Predictions of a model fitted to DFT for known or invented materials (not calculations):

a-Si0.8Zn0.2O1.8/gallium arsenide insulator-semiconductor interface / ML-r²SCAN with hybrid band edges (remark: a learned potential made the glass; this method failed a lab check) / CBM of the insulator relative to the semiconductor 2.78 eV
tungsten phosphorus silicon strontium oxide glass (W0.58P0.24Si0.14Sr0.04O2.66) / ML-r²SCAN+rVV10 (remark: a learned potential made the glass) / E_form -2.35 eV/atom
MgSc3Zn2Au2 [P21/c] / ML-DFT (r2SCAN) / formation energy -0.58 eV/atom
a-ZrO2 covered by hafnium monosilicide / ML-DFT (r2SCAN) (remark: a learned potential made the glass) / unrelaxed W_sep 2.73 J m⁻²
ZrMg4N4 [P-1, No. 2], Al_Zr / ML-hybrid DFT (HSE06) (remark: further charges may be stable) / donor level (+1/0) above Ev 0.38 eV
Sc2CuAl2 [R-3m] / ML-DFT (r2SCAN) / predicted energy band gap 0.00 eV
Y2Rh3Ge5 [C2/c] / ML-DFT (r2SCAN) / predicted energy band gap 0.00 eV
(10-14)-oriented AlSrGe surface [P63/mmc, No. 194] / ML-DFT (r2SCAN) / work function 3.51 eV
DyFeSi [P4/nmm], (113) surface / ML-DFT (r2SCAN) / work function 3.55 eV
WPtSe3 [P21, No. 4] / ML-r²SCAN+rVV10 / modulus of elasticity in shear 25.6 GPa
ruthenium(0001) in contact with diplatinum silicide (101) / ML-r²SCAN+rVV10 (remark: this method failed a lab check) / ideal work of separation 3.54 J m⁻²
titanium aluminide (101) in contact with C-terminated tungsten carbide (0001) / ML-r²SCAN+rVV10 (remark: this method failed a lab check) / ideal work of separation 6.34 J m⁻²